Estimates from a network trained on simulations.

Be15Cd2Cu5S16O8 [P21/m, monoclinic]; ML-DFT-HSE06; estimated band gap 0.00 eV
Rb2PaH5Cl [I4mm]; ML-DFT-HSE06; estimated band gap 2.28 eV
YTi4Ge2SbO16 [Pm, monoclinic]; ML-DFT-HSE06; estimated band gap 3.94 eV
MnRhAs2 [Pmc21, orthorhombic]; ML-DFT-HSE06; estimated band gap 0.00 eV
CuB4NH3I [P61]; ML-DFT-HSE06; estimated band gap 3.08 eV
CsNaLiInO3 [P1]; ML-GW (G0W0 from r2SCAN); estimated band gap 4.47 eV
ZrHf7N8 [P4/mbm, tetragonal]; ML-DFT-HSE06; estimated band gap 0.00 eV
CuIrO3 [P-1, triclinic]; ML-DFT-HSE06; estimated band gap 0.95 eV
C11H6ClMnO4S [P-1, triclinic]; ML-DFT-HSE06; estimated band gap 3.64 eV
Rb3BaAu2Bi2 [C2/m, monoclinic]; ML-HSEsol; estimated band gap 0.97 eV
TbIrSe3 [Pnma, orthorhombic]; ML-DFT-HSE06 (remark: 4f levels left out); estimated band gap 1.16 eV
Be31CrO32 [Cm]; ML-DD-r2SCANH with spin-orbit coupling; estimated band gap 5.02 eV
Li2PbGeS4 [I-42m, tetragonal]; ML-DFT-HSE06; estimated band gap 2.82 eV
LaGaN2 [P3121, trigonal]; ML-DD-r2SCANH; estimated band gap 3.81 eV
USi2NiN5 [Cmc21, orthorhombic]; ML-DD-RSH-CAM with spin-orbit coupling; estimated band gap 2.04 eV
KHf2SbAs4S36 [Ia-3, cubic]; ML-GW (G0W0 from r2SCAN); estimated band gap 2.89 eV